ML-hybrid DFT (HSE06) predicts that a (001)-oriented orthorhombic cerium copper palladium sulfide CeCuPdS3 surface [P212121] (from the bulk band edges) has an ionization potential of 6.00 eV.

ML-hybrid DFT (HSE06) predicts that the (101) face of orthorhombic strontium lutetium oxide (SrLu2O4) [Pnma] (from the bulk band edges) has an ionization potential of 6.26 eV.

ML-hybrid DFT (HSE06) predicts that a (100)-oriented orthorhombic strontium zinc oxide Sr3Zn2O5 surface [Cmcm] (from the bulk band edges) has an ionization potential of 4.65 eV.

ML-hybrid DFT (HSE06) predicts that a (210)-oriented orthorhombic barium calcium silicide BaCaSi surface [Pnma] (from the bulk band edges) has an ionization potential of 3.00 eV.

ML-hybrid DFT (HSE06) predicts that the (010) face of orthorhombic trilithium phosphate (Li3PO4) [Pmn21] (from the bulk band edges) has an ionization potential of 7.46 eV.

ML-hybrid DFT (HSE06) gives the (010) face of orthorhombic titanium dichloride (TiCl2) [Pnnm] (from the bulk band edges) an ionization potential of 5.49 eV.

ML-DFT (r2SCAN) predicts that the (20-1) face of monoclinic bismuth trioxide (Bi2O3) [C2/m] (from the bulk band edges) has an ionization potential of 5.33 eV.

ML-hybrid DFT (HSE06) gives the (100) face of cubic CsMgBi intermetallic [P213] (from the bulk band edges) an ionization potential of 3.06 eV.

ML-hybrid DFT (HSE06) gives a (100)-oriented tetragonal Sr4La3Si16N27 surface [P4bm] (from the bulk band edges) an ionization potential of 5.61 eV.

ML-hybrid DFT (HSE06) gives the (110) surface of CaPo2As2Se4S4 [I-4] (from the bulk band edges) an ionization potential of 6.02 eV.

ML-DFT (r2SCAN) gives the (20-1) surface of Sr2Cu(SbO4)2 [C2/m] (from the bulk band edges) an ionization potential of 4.63 eV.

ML-hybrid DFT (HSE06) predicts that a (111)-oriented cubic Zn26GeS27 surface [F-43m] (from the bulk band edges) has an ionization potential of 5.64 eV.